Approximate values from a learned model (not first-principles results)

I4/mcm CuAl2(211) on P-6m2 GaSe(0001)
functional: ML-r2SCAN+rVV10 with HSE06 band edges
remark: this method failed a lab check
electron barrier: 0.42 eV

Sr (10-11)/SrO2 (001) interface
functional: ML-r2SCAN+rVV10 with HSE06 band edges
remark: this method failed a lab check
electron barrier: 1.23 eV

NbC (100)/ZnAl2O4 (100) interface, coincidence cell 3
functional: ML-r2SCAN+rVV10 with HSE06 band edges
remark: this method failed a lab check
electron barrier: 2.32 eV

Ti9Se2 (010)/Cu2S (101) interface
functional: ML-r2SCAN+rVV10 with HSE06 band edges
remark: this method failed a lab check
electron barrier: 0.52 eV

Nb3Ge (110)/LiF (100) interface
functional: ML-r2SCAN+rVV10 with HSE06 band edges
remark: this method failed a lab check
electron barrier: 4.52 eV

HfRu (111)/FeP2 (010) interface
functional: ML-r2SCAN+rVV10 with HSE06 band edges
remark: this method failed a lab check
electron barrier: 0.34 eV

HfGe2 (010)/Ba3In2O6 (001) interface
functional: ML-r2SCAN+rVV10 with HSE06 band edges
remark: this method failed a lab check
electron barrier: -0.35 eV

Y2C3 (110)/Cd3P2 (110) [Ia-3] interface
functional: ML-r2SCAN+rVV10 with HSE06 band edges
remark: this method failed a lab check
electron barrier: -0.09 eV

Cmcm TiSi2(021) on C2/c Ta2O5(110)
functional: ML-r2SCAN+rVV10 with HSE06 band edges
remark: this method failed a lab check
electron barrier: 0.92 eV

Mo2N (001)/GaBO3 (10-11) interface
functional: ML-r2SCAN+rVV10 with HSE06 band edges
remark: this method failed a lab check
electron barrier: 1.79 eV

I4/mmm SrGa4(101) on F-43m GaN(100)
functional: ML-r2SCAN+rVV10 with HSE06 band edges
remark: this method failed a lab check
electron barrier: 1.02 eV

monoclinic MoTe2 (001)/La3TaO7 (001) interface
functional: ML-r2SCAN+rVV10 with HSE06 band edges
remark: this method failed a lab check
electron barrier: 3.54 eV

NbAs2 (001)/SnSe (010) [Cmcm] interface
functional: ML-r2SCAN+rVV10 with HSE06 band edges
remark: this method failed a lab check
electron barrier: -0.03 eV

ZrW2 (100)/RbF (100) interface
functional: ML-r2SCAN+rVV10 with HSE06 band edges
remark: this method failed a lab check
electron barrier: 0.86 eV

In (101)/CdTe (110) interface
functional: ML-r2SCAN+rVV10 with HSE06 band edges
remark: this method failed a lab check
electron barrier: 0.41 eV

Rh (100)/cubic Ga (100) interface
functional: ML-r2SCAN+rVV10 with HSE06 band edges
remark: this method failed a lab check
electron barrier: 0.65 eV

Mo (111)/LaSeF (0001) interface
functional: ML-r2SCAN+rVV10 with HSE06 band edges
remark: this method failed a lab check
electron barrier: 0.01 eV

Sr2Nb5O9 (001)/LiI (100) interface
functional: ML-r2SCAN+rVV10 with HSE06 band edges
remark: this method failed a lab check
electron barrier: 2.44 eV

tetragonal YSi2 (001)/SiC (110) [F-43m] interface
functional: ML-r2SCAN+rVV10 with HSE06 band edges
remark: this method failed a lab check
electron barrier: 0.49 eV

CaAg (001)/Ta3N5 (110) interface
functional: ML-r2SCAN+rVV10 with HSE06 band edges
remark: this method failed a lab check
electron barrier: 0.14 eV

CoGa (110)/Sr2GeSe4 (100) interface, coincidence cell 2
functional: ML-r2SCAN+rVV10 with HSE06 band edges
remark: this method failed a lab check
electron barrier: 0.76 eV

Co2FeAl (100)/B (10-11) interface
functional: ML-r2SCAN+rVV10 with HSE06 band edges
remark: this method failed a lab check
electron barrier: 1.42 eV

NbP (001)/Bi2Te3 (0001) interface
functional: ML-r2SCAN+rVV10 with HSE06 band edges
remark: this method failed a lab check
electron barrier: -0.59 eV

LaPd3 (110)/hexagonal GaN (10-10) interface
functional: ML-r2SCAN+rVV10 with HSE06 band edges
remark: this method failed a lab check
electron barrier: 1.35 eV